Surrogate-model predictions

ML-estimated r2SCAN+rVV10 gives P6422 TaSi2(10-11) on Im-3m Na(110) an ideal work of separation of 1.32 J/m2.